Surrogate-model predictions

[estimated hybrid DFT (HSE06)] zinc-blende GaAs (space group F-43m), interstitial Cr next to interstitial Mn: binding energy E_b (E_F = E_v + E_g/2, energy cost of separating the pair) = 0.55 eV
[ML-predicted hybrid DFT (HSE06)] 3C-carborundum (space group F-43m), diffusion of the F_{C}-V_{C} complex, q = +1: migration barrier = 4.39 eV
[surrogate hybrid DFT (HSE06)] indium gallium zinc oxide (InGaZnO4) (space group P2/m), indium–strontium defect pair (In_{O}–Sr_{Zn}), atomically ordered alloy (remark: shallow levels aren't counted): acceptor ionization energy (0/1-) = 2.55 eV
[ML-hybrid DFT (HSE06)] zinc blende cadmium(II) telluride (space group F-43m), diffusion of the N_{Te}-V_{Te} complex, q = +1: migration barrier = 1.51 eV
[ML-estimated hybrid DFT (HSE06)] theta-aluminum(III) oxide (space group C2/m), vacancy–aluminum defect pair (V_{O}–Al_{i}): binding energy E_b (neutral pair from neutral constituents, energy cost of separating the pair) = 2.55 eV
[ML-estimated hybrid DFT (HSE06)] cubic scandium sesquioxide (space group Ia-3), magnesium–chromium defect pair (Mg_{Sc}–Cr_{i}) (remark: shallow levels aren't counted): trap depth E_c − E_t (0/1-) = 1.13 eV
[ML-hybrid DFT (HSE06)] diamond cubic elemental silicon, chlorine–hydrogen defect pair (Cl_{i}–H_{i}): binding energy E_b (Cl_{i}^{1+} + H_{i}^{1-} -> (Cl_{i}–H_{i})^{0}, energy cost of separating the pair) = 1.72 eV
[estimated hybrid DFT (HSE06)] zircon-type ZrSiO4 (space group I4_1/amd), germanium hopping between interstitial positions, q = +4: migration barrier = 1.16 eV
[ML-estimated DFT (r2SCAN)] fluorite-type calcium difluoride (space group Fm-3m), bromine hopping between interstitial positions, q = +1: migration barrier = 1.12 eV
[ML-hybrid DFT (HSE06)] β-gallium sesquioxide (space group C2/m), fluorine–hydrogen defect pair (F_{i}–H_{i}) (remark: shallow levels aren't counted): trap level E_t − E_v (1+/0) = 0.7 eV
[ML-hybrid DFT (HSE06)] germanium-I, bismuth–potassium defect pair (Bi_{Ge}–K_{i}) (remark: shallow levels aren't counted): trap level E_t − E_v (2+/0) = 0.62 eV
[estimated hybrid DFT (HSE06)] monoclinic hafnium(IV) oxide (space group P2_1/c), silver–tellurium defect pair (Ag_{Hf}–Te_{O}): binding energy E_b (Ag_{Hf}^{3-} + Te_{O}^{2+} -> (Ag_{Hf}–Te_{O})^{1-}, energy cost of separating the pair) = 3.1 eV
[ML-DFT (r2SCAN)] WC-type tantalum(III) nitride (space group P-6m2), diffusion of the Mn_{N}-V_{N} complex: migration barrier = 4.79 eV
[estimated hybrid DFT (HSE06)] monoclinic zirconium(IV) oxide, molybdenum–sulfur defect pair (Mo_{Zr}–S_{O}) (remark: shallow levels aren't counted): trap depth E_c − E_t (1-/2-) = 0.22 eV
[ML-predicted hybrid DFT (HSE06)] h-BN (space group P63/mmc), C on B's site next to interstitial vanadium (V, which isn't a vacancy): binding energy E_b (C_{B}^{1-} + vanadium_{i}^{1-} -> (C_{B}–vanadium_{i})^{2-}, energy cost of separating the pair) = 2.11 eV
[estimated hybrid DFT (HSE06)] zinc blende boron monoarsenide (space group F-43m), tantalum hopping between interstitial positions, q = +3: migration barrier = 2.26 eV
[ML-estimated hybrid DFT (HSE06)] zinc blende indium monophosphide, fluorine–niobium defect pair (F_{P}–Nb_{In}): binding energy E_b (neutral pair from neutral constituents, energy cost of separating the pair) = 0.86 eV
[estimated hybrid DFT (HSE06)] alpha-quartz SiO2 (space group P3221), As on O's site next to O on Si's site: binding energy E_b (As_{O}^{0} + O_{Si}^{0} -> (As_{O}–O_{Si})^{0}, energy cost of separating the pair) = 4.43 eV
[surrogate hybrid DFT (HSE06)] C (space group Fd-3m), interstitial H next to interstitial K: binding energy E_b (H_{i}^{1+} + K_{i}^{1+} -> (H_{i}–K_{i})^{2+}, energy cost of separating the pair) = -0.56 eV
[ML-estimated hybrid DFT (HSE06)] bixbyite diindium trioxide (space group Ia-3), tungsten–tungsten defect pair (W_{In}–W_{In}) (remark: shallow levels aren't counted): trap level E_t − E_v (5+/4+) = 1.85 eV
[ML-estimated hybrid DFT (HSE06)] cuprite red copper oxide (space group Pn-3m), niobium hopping between interstitial positions, q = +3: migration barrier = 0.77 eV
[ML-estimated hybrid DFT (HSE06)] zinc blende Si0.5Ge0.5, pair made of a vanadium-on-silicon substitution and an interstitial carbon atom, atomically ordered alloy: binding energy E_b (vanadium_{Si}^{1+} + C_{i}^{0} -> (vanadium_{Si}–C_{i})^{1+}, energy cost of separating the pair) = 0.84 eV
[estimated hybrid DFT (HSE06)] alpha-tin(II) oxide (space group P4/nmm), beryllium–sodium defect pair (Be_{Sn}–Na_{Sn}): binding energy E_b (neutral pair from neutral constituents, energy cost of separating the pair) = 0.36 eV
[surrogate hybrid DFT (HSE06)] β-trisilicon tetranitride (space group P6_3/m), carbon hopping between interstitial positions, q = 0: migration barrier = 1.2 eV
[ML-DFT (r2SCAN)] wurtzite gallium mononitride (space group P6_3mc), gold hopping between interstitial positions, q = -1: migration barrier = 0.92 eV
[ML-estimated hybrid DFT (HSE06)] wurtzite aluminium nitride, lanthanum–scandium defect pair (La_{Al}–Sc_{Al}): binding energy E_b (neutral pair from neutral constituents, energy cost of separating the pair) = 0 eV
[surrogate hybrid DFT (HSE06)] rutile (titanium(IV) oxide), silicon–vacancy defect pair (Si_{Ti}–V_{O}): binding energy E_b (Si_{Ti}^{0} + V_{O}^{2+} -> (Si_{Ti}–V_{O})^{2+}, energy cost of separating the pair) = 0.26 eV
[surrogate hybrid DFT (HSE06)] MgO (space group Fm-3m), C on Mg's site next to La on Mg's site: binding energy E_b (C_{Mg}^{1-} + La_{Mg}^{1+} -> (C_{Mg}–La_{Mg})^{0}, energy cost of separating the pair) = 1.24 eV
[estimated hybrid DFT (HSE06)] fluorite ceric oxide, rhenium–yttrium defect pair (Re_{Ce}–Y_{Ce}): binding energy E_b (Re_{Ce}^{0} + Y_{Ce}^{1-} -> (Re_{Ce}–Y_{Ce})^{1-}, energy cost of separating the pair) = 0.25 eV
[estimated DFT (r2SCAN)] bcc molybdenum (space group Im-3m), diffusion of the O_{Mo}-V_{Mo} complex: migration barrier = 1.32 eV
[estimated DFT (r2SCAN)] orthorhombic disilicon dinitride oxide (space group Cmc2_1), germanium hopping between interstitial positions, q = +1: migration barrier = 0.72 eV
[ML-hybrid DFT (HSE06)] hexagonal La2O3 (space group P-3m1), Ti on La's site next to interstitial K (remark: shallow levels aren't counted): acceptor ionization energy (0/1-) = 5.23 eV